These calculated values have been blurred a little, so none is exact.

With exchange and correlation described by approximate DFT-r2SCAN, the upper bound on the 3D migration barrier for Fe hopping between interstitial positions in rhombohedral YOF (singly positive, unpaired electrons: 3) is 4.0 eV.
Note that the approximate DFT-HSE06 association energy (energy cost of separating the pair) for Nb_Ti^+ + V_Ti^0 ⇌ (Nb_Ti-V_Ti)^+ for Nb_Ti–V_Ti in tetragonal SrTiO3 (remark: sensitive to the host's soft mode; the perfect host can distort, which the reference lacks; the host may rearrange around Nb_Ti–v_Ti(+1); Nb_Ti–v_Ti can rearrange into a lower defect; the host may rearrange around v_Ti(0); v_Ti can rearrange into a lower defect) is about 0.19 eV.
For Ge_Ga–V_Ga in α-GaN, approximate DFT-r2SCAN gives the association energy (energy cost of separating the pair) for Ge_Ga^+ + V_Ga^- ⇌ (Ge_Ga-V_Ga)^0 as about 1.08 eV.
For Zn on Ga's site next to a vacancy of In in InGaZnO4 (P2/m, an ordered alloy) (remark: the host may rearrange around Zn_Ga–v_In(-1); Zn_Ga–v_In can rearrange into a lower defect; the host may rearrange around v_In(0)), approximate DFT-r2SCAN gives the association energy (energy cost of separating the pair) for Zn_Ga^- + V_In^0 ⇌ (Zn_Ga-V_In)^- as about 0.74 eV.
Approximate DFT-r2SCAN | Ca dissolved in Al at 550 K | solute segregation energy at the strongest trapping site | about -1.3 eV
The value we adopt for the approximate DFT-HSE06 E(impurity in Si0.75Ge0.25) − E(impurity in Si) of Cu as an interstitial at the interface of Si0.75Ge0.25 on Si(001) (1.69×10¹⁴ per cm²) (remark: the alloy is an ordered stand-in) is 0.03 eV.
The approximate HSE06 + spin-orbit coupling value of the ΦBn shift for the selenium dopant replacing silicon at site 8 of atomic plane 4 (coordinated by 4 Si) at the interface between silicon and amorphous Ti0.50Si0.50, wide sample 7 is -0.6 eV.
For Ga_Ge–V_Ge in diamond-cubic Ge, the approximate DFT-r2SCAN (3−/2−) charge transition level above the VBM is 0.38 eV.
The approximate DFT-r2SCAN number for the solute segregation energy at the strongest trapping site of Pt dissolved in Cu at 500 K is -0.3 eV.
The approximate DFT-HSE06 value of the (0/+) charge transition level above the VBM for V_Hf in monoclinic HfO2 (remark: v_Hf(+1) can rearrange into a lower defect; the host may rearrange around v_Hf(+1); a lower state of v_Hf(+1) may be missing; the host may rearrange around v_Hf(0)) is 0.38 eV.
Question: For N_Ge–Sb_Ge in Ge-I, what is the association energy (energy cost of separating the pair) for neutral defects in approximate DFT-HSE06? Answer: 1.48 eV.
For reference, the approximate DFT-r2SCAN interfacial segregation energy relative to bulk GaN for In0.25Ga0.75N on (0001) GaN with O substitution for N at the interface (areal density 0.95 × 10¹⁴ cm⁻²) is -0.47 eV.
In the case of C_O–Cl_O in corundum (Al2O3) (remark: the host may rearrange around C_O–Cl_O(+3)), the metastable (2+/3+) charge transition level above the VBM from approximate DFT-r2SCAN is 2.0 eV.
